Estimates for ideal, clean interfaces

Bi2OS2 (001) grown on BaSrTi2O6 (110) [perovskite (100)] / ML-r²SCAN+rVV10 / work of separation W_sep 1.2 J m⁻²